Output of a DFT surrogate for possibly hypothetical materials (not calculations)

We ran ML-HSE06 hybrid DFT on a Se interstitial in chalcopyrite lithium gallium selenide (remark: further charges may be stable) and found that its E(+/0) - E_VBM is 0.5 eV. When a Sm substitutional on Ag in cubic silver niobium sulfide (Ag₃NbS₄) [P4̄3m] is calculated with ML-r²SCAN+rVV10 with HSE06 band edges (remark: further charges may be stable; 4f levels left out), the E(+/0) - E_VBM is 1.2 eV. When a Cl substitutional on O in rhombohedral rubidium thulium oxide (RbTmO₂) [R3̄m] is calculated with ML-r²SCAN with HSE06 band edges (remark: further charges may be stable; 4f levels left out), the E(+/0) - E_VBM is 5.1 eV. When a missing Sm atom in tetragonal strontium samarium aluminum oxide (SrSmAlO₄) [I4mm] is calculated with ML-HSE06 hybrid DFT (remark: further charges may be stable; 4f levels left out), the E(+/0) - E_VBM is 0.6 eV. When Se on S's site in Sr2P2S6 [P21/c] is calculated with ML-r²SCAN with HSE06 band edges (remark: further charges may be stable), the E(+/0) - E_VBM is 0.4 eV. When a Si-on-Ga antisite in tetragonal Ga₂MgSiAs₄ [I4̄2m] is calculated with ML-HSE06 hybrid DFT (remark: further charges may be stable), the E(+/0) - E_VBM is 1.6 eV. We ran ML-DD-RSH-CAM on a Nb substitutional on Hf in orthorhombic hafnium tin sulfide (HfSnS₃) [Pnma] (remark: further charges may be stable) and found that its E(+/0) - E_VBM is 0.7 eV. When a La substitutional on Hg in tetragonal magnesium mercury tin arsenide (MgHgSn₂As₄) [I4̄] is calculated with ML-DD-RSH-CAM (remark: further charges may be stable), the E(+/0) - E_VBM is 0.5 eV. We ran ML-r²SCAN with HSE06 band edges on a F substitutional on O in rhombohedral silver gold gallium oxide (AgAuGa₂O₄) [R3] (remark: further charges may be stable) and found that its E(+/0) - E_VBM is 1.2 eV. We ran ML-HSE06 hybrid DFT on a Zr substitutional on Sc in rhombohedral scandium gallium oxide (Sc₃GaO₆) [R3̄] (remark: further charges may be stable) and found that its E(+/0) - E_VBM is 5.6 eV. We ran ML-r²SCAN with HSE06 band edges on N vacancy in Li3Ge6P3N14 [P-1] (remark: further charges may be stable) and found that its E(+/0) - E_VBM is 2.5 eV. We ran ML-HSE06 hybrid DFT on Ti on Ta's site in AlTaSe4 [Pbcn] (remark: further charges may be stable) and found that its E(+/0) - E_VBM is 0.1 eV. We ran ML-HSE06 hybrid DFT on a F substitutional on O in monoclinic VCs₃O₃Se [P2₁/m] (remark: further charges may be stable) and found that its E(+/0) - E_VBM is 2.0 eV. We ran ML-HSE06 hybrid DFT on a Sn-on-Hf antisite in tetragonal hafnium titanium tin oxide (HfTiSnO₆) [P4₂nm] (remark: further charges may be stable) and found that its E(+/0) - E_VBM is 0.2 eV. We ran ML-HSE06 hybrid DFT on a Hg interstitial in cubic magnesium mercury sulfide (MgHg₃S₄) [P4̄3m] (remark: further charges may be stable) and found that its E(+/0) - E_VBM is 1.4 eV. When a B substitutional on O in orthorhombic barium strontium oxide (Ba₃SrO₄) [Cmmm] is calculated with ML-HSE06 hybrid DFT (remark: further charges may be stable), the E(+/0) - E_VBM is 2.5 eV. We ran ML-r²SCAN+rVV10 with HSE06 band edges on a N substitutional on Te in orthorhombic cesium copper telluride (CsCuTe) [Pnma] (remark: further charges may be stable) and found that its E(+/0) - E_VBM is 0.2 eV. We ran ML-HSE06 hybrid DFT on S on K's site in K7RbCeY3S10 [P21/m] (remark: further charges may be stable) and found that its E(+/0) - E_VBM is 0.6 eV. When a Bi-on-Co antisite in triclinic bismuth cobalt oxide (Bi₂₅CoO₃₉) [P1] is calculated with ML-DD-RSH-CAM (remark: further charges may be stable), the E(+/0) - E_VBM is 1.9 eV. We ran ML-r²SCAN with HSE06 band edges on Pu on Ca's site in Ca3SiO [Pnma] (remark: further charges may be stable) and found that its E(+/0) - E_VBM is 0.3 eV. When a Mg substitutional on Cu in monoclinic In₂Cu₂Te₃S [C2] is calculated with ML-HSE06 hybrid DFT (remark: further charges may be stable), the E(+/0) - E_VBM is 1.0 eV. When an Al substitutional on Zn in trigonal calcium copper zinc arsenide (Ca₃Cu₂Zn₂As₄) [P3̄m1] is calculated with ML-r²SCAN with HSE06 band edges (remark: further charges may be stable), the E(+/0) - E_VBM is 0.6 eV. We ran ML-r²SCAN with HSE06 band edges on a F substitutional on O in hexagonal CuInO₂ (copper indium oxide) [P6₃/mmc] (remark: further charges may be stable) and found that its E(+/0) - E_VBM is 1.6 eV. When O on N's site in MgGeN2 [Pna21] is calculated with ML-HSE06 hybrid DFT (remark: further charges may be stable), the E(+/0) - E_VBM is 3.4 eV.